Surrogate-model predictions

We ran surrogate r2SCAN+rVV10 on Cu(111) (Fm-3m) on KI(110) (Fm-3m) (remark: this method failed a lab check: work of separation) and found that its work of separation is 0.44 J/m².

When C(0001) (P63/mmc) on Ba2PbO4(112) (I4/mmm) is calculated with surrogate r2SCAN+rVV10 (remark: this method failed a lab check: work of separation), the work of separation is 0.21 J/m².

When ZnSnP2(100) (I-42d) on ZnIn2Se4(001) (I-4) is calculated with surrogate r2SCAN+rVV10, the work of separation is 0.77 J/m².

When TiAlN2(001) (P4/mmm) [rock salt (100)] on V2B3(111) (Cmcm) is calculated with surrogate r2SCAN+rVV10, the work of separation is 3.22 J/m².

We ran surrogate r2SCAN+rVV10 on Pnma PtSi(011) on P42/m La2Pd2O5(100) (remark: this method failed a lab check: work of separation) and found that its work of separation is 2.04 J/m².

When BP(110) (F-43m) on Y2SiO5(20-1) (C2/c) is calculated with surrogate r2SCAN+rVV10, the work of separation is 1.45 J/m².

When Ni3N(0001) (P6322) on SrZn2P2(0001) (P-3m1) is calculated with surrogate r2SCAN+rVV10 (remark: this method failed a lab check: work of separation), the work of separation is 2.43 J/m².

When SrSn2As2(0001) (R-3m) on IrF3(0001) (R-3c) is calculated with surrogate r2SCAN+rVV10 (remark: this method failed a lab check: work of separation), the work of separation is 1.84 J/m².

When LaZn(111) (Pm-3m) on Sr2TiO4(001) (I4/mmm) is calculated with surrogate r2SCAN+rVV10 (remark: this method failed a lab check: work of separation), the work of separation is 0.96 J/m².

We ran surrogate r2SCAN+rVV10 on TiRe(100) (Pm-3m) on RbLuO2(10-14) (R-3m) (remark: this method failed a lab check: work of separation) and found that its work of separation is 1.25 J/m².

We ran surrogate r2SCAN+rVV10 on TiSe(10-10) (P63/mmc) on SnSe2(0001) (P-3m1) (remark: this method failed a lab check: work of separation) and found that its work of separation is 0.29 J/m².

When BaSnO3(100) (Pm-3m) on ZnSe2(100) (Pa-3) is calculated with surrogate r2SCAN+rVV10, the work of separation is 0.65 J/m².